Surrogate-model predictions

When interstitial vanadium diffusion in 4H-SiC in P6_3mc (net charge 0) is calculated with surrogate r2SCAN, the migration barrier is 2.68 eV.
We ran ML-predicted HSE06 on Na on the Zr site complexed with Te on the O site in baddeleyite (ZrO2) (remark: shallow levels aren't counted) and found that its transition level above valence band (+1/-1) is 2.16 eV.
We ran surrogate HSE06 on As on the O site complexed with As on the Si site in alpha-quartz SiO2 in P3_221 and found that its binding energy (positive if they attract) (Fermi level at the conduction band's bottom) is 0.32 eV.
When N on the O site complexed with Co at an interstitial site in HfO2 (hafnium oxide) in Pca2_1 is calculated with ML-predicted HSE06, the binding energy (positive if they attract) (N_O(+3) + Co_i(+3) → N_O–Co_i(+6)) is -0.85 eV.
We ran estimated HSE06 on Cu at an interstitial site complexed with N at an interstitial site in diamond cubic Si in Fd-3m and found that its binding energy (positive if they attract) (Cu_i(+1) + N_i(-1) → Cu_i–N_i(0)) is 1.48 eV.
We ran ML-HSE06 on Ga on Ge's site next to Y on Ge's site in rutile GeO2 in P42/mnm (remark: shallow levels aren't counted) and found that its transition level above valence band (0/-1) is 0.77 eV.
When In on Ga's site next to Mn on Ga's site in β-Ga2O3 in C2/m is calculated with ML-estimated HSE06, the binding energy (positive if they attract) (between neutral defects) is 0.04 eV.
We ran ML-estimated HSE06 on Re on Sc's site next to Si on Sc's site in cubic Sc2O3 in Ia-3 and found that its binding energy (positive if they attract) (between neutral defects) is 0.75 eV.
When As on Ga's site next to interstitial Ni in zinc-blende GaAs in F-43m is calculated with ML-estimated HSE06 (remark: shallow levels aren't counted), the transition level above valence band (+1/0) is 0.6 eV.
We ran ML-predicted HSE06 on Fe on the Ga site complexed with Ni at an interstitial site in wurtzite GaN in P6_3mc and found that its binding energy (positive if they attract) (Fe_Ga(0) + Ni_i(0) → Fe_Ga–Ni_i(0)) is 0.52 eV.
When diffusion of Si-site N via Si vacancies in orthorhombic NiSi in Pnma is calculated with surrogate r2SCAN, the migration barrier is 1.46 eV.
We ran ML-predicted r2SCAN on diffusion of N-site Fe via N vacancies in rock salt ZrN in Fm-3m and found that its migration barrier is 3.76 eV.